| crystal | space group | case | method | remark | result |
|---|---|---|---|---|---|
| Rb5ReO6 | C2/m | - | ML-r2SCAN | - | m_e* 1.36 m₀ |
| BaMgAsI | No. 166 | - | ML-HSE06 | - | predicted VBM–CBM gap 2.28 eV |
| K2Sc2PaSe6 | No. 12 | - | ML-r²SCAN+rVV10 | - | m_h* 34 m₀ |
| MgBe3Se4(010) | No. 31 | - | ML-r²SCAN+rVV10 | - | E_surf 0.54 J m⁻² |
| ZrCo2 on an AlAs(001) substrate | - | - | ML-r2SCAN | - | interface energy E_int 0.78 J m⁻² |
| YGa6 on an AlP(001) substrate | - | - | ML-r2SCAN | - | interface energy E_int 0.29 J m⁻² |
| Ba3YB9O18 | No. 176 | neutral B vacancy (V_B), B-rich | ML-r2SCAN | - | formation energy 9.29 eV |
| BaZr2O5 | No. 63 | O–Ba antisite pair, charge: 0 | ML-r2SCAN | - | defect formation energy E_form of a closely spaced antisite pair 7.14 eV |
| LaYO3 | No. 156 | - | ML-HSE06 | - | predicted VBM–CBM gap 5.60 eV |
| amorphous GeZnO3/GaN interface | - | - | ML-r²SCAN with hybrid band edges | a learned potential made the glass; this method failed a lab check | conduction-edge offset (GeZnO3 minus GaN) 0.49 eV |
| P21/m Nb2Se3(10-1) on Fm-3m NaCl(100), fit 2 | - | - | ML-r²SCAN+rVV10 with HSE06 band edges | this method failed a lab check | φ_Bn 3.56 eV |
| Cs2AgNbSe4 | No. 2 | - | ML-r2SCAN | - | electronic contribution to the dielectric constant from r2SCAN 4.47 |